Machine-learning estimates, not calculations

ML-estimated r2SCAN+rVV10 gives a film of Pt (111) on TiSi2 (111) (C54 structure) (remark: this method has passed no lab check, and failed one on pairs that react) a work of separation of 4.09 J/m².
ML-estimated r2SCAN+rVV10 predicts that P21/m ZrS3(001) on R-3m KNdS2(10-14) has a work of separation of 0.34 J/m².
ML-estimated r2SCAN+rVV10 gives AuSn4 (010) grown on VRh3 (111) a work of separation of 2.81 J/m².
ML-estimated r2SCAN+rVV10 predicts that TbHg (111) grown on ZrRu (111) has a work of separation of 3.58 J/m².
ML-estimated r2SCAN+rVV10 predicts that P4/nmm PbClF(001) on Pa-3 PtP2(100) has a work of separation of 0.71 J/m².
ML-estimated r2SCAN+rVV10 predicts that Nb3S4 (10-10) grown on TlCl (110) (remark: this method failed a lab check: work of separation) has a work of separation of 1.14 J/m².
ML-estimated r2SCAN+rVV10 gives Cu (100) grown on YbHg (100) a work of separation of 2.6 J/m².
ML-estimated r2SCAN+rVV10 gives Ni2Si (001) grown on TaN (10-10) [P-62m] a work of separation of 3.8 J/m².